Surrogate-model predictions

* orthorhombic Si₂N₂O, vanadium interstitial migration, net charge 0: surrogate HSE06 migration barrier 0.75 eV
* 4H-SiC, I_Si bound to a nearest-neighbour Si vacancy, q = -2: ML-estimated r2SCAN migration barrier 3.97 eV